About these data: all values are estimated by a machine-learned model of the named method and are neither calculated nor measured. Some random noise has been added.

With exchange and correlation described by surrogate DFT-HSE06, the complex binding energy (neutral defects, positive = bound) for Zn on In's site next to interstitial Sc in zinc-blende InP (F-43m) is about 1.8 eV.
For a defect pair in 1L MoS2 with a single Li adatom next to the O-on-S substitution (remark: all defects neutral), the pairwise binding energy at the surrogate DFT-HSE06 level of theory is 1.2 eV.
The pairing energy (positive if bound) for neutral defects that surrogate DFT-HSE06 assigns to the phosphorus–phosphorus complex (P_Ga–P_As) in zinc-blende GaAs (F-43m, No. 216) is about 0.40 eV.
Estimated association energy (neutral defects, energy cost of separating the pair) for a missing O atom complexed with Pt at the Hf position in HfSiO4 (hafnium(IV) silicate) (I41/amd, No. 141) (surrogate DFT-HSE06): 5.27 eV.
For reference, the surrogate DFT-HSE06 binding energy E_b (neutral pair from neutral constituents, energy released on pairing) for the Au–Ag complex (Auᵢ–Agᵢ) in hafnium zirconate (Pc, monoclinic, compositionally ordered alloy) is about 3.1 eV.
The surrogate DFT-HSE06 value of the E_bind (energy released on pairing) for neutral pair from neutral constituents for a defect pair of H substituting for O and Zn at an interstitial site in tetragonal GeO₂ is about 1.5 eV.
For interstitial C next to interstitial Co in 2H-MoS2 (P63/mmc), the binding energy of the complex (neutral defects, isolated defects minus complex) at the surrogate DFT-HSE06 level of theory is about 1.94 eV.
For a defect pair of a hydrogen substitutional on arsenic and interstitial palladium (H<sub>As</sub>–Pd<sub>i</sub>) in zinc-blende gallium monoarsenide, the binding energy of the complex (> 0 is attractive) for neutral defects at the surrogate DFT-HSE06 level of theory is 2.5 eV.
The surrogate DFT-HSE06 binding energy Eb (neutral pair from neutral constituents, energy released on pairing) for the Ni_i-Mn_i complex in beta-Ga2O3 (#12) is 1.3 eV.
Entry for a pair made of arsenic incorporated on the selenium sublattice and fluorine incorporated on the selenium sublattice in 2H-WSe2: surrogate DFT-HSE06 association energy (isolated defects minus complex) for neutral defects = 1.3 eV.
Surrogate DFT-HSE06 predicts the binding energy Eb (positive = bound) for neutral defects for the complex formed by a substitutional B impurity at the Si site and a substitutional Mn impurity at the N site (B_Si–Mn_N) in sinoite (Si2N2O) to be 2.54 eV.
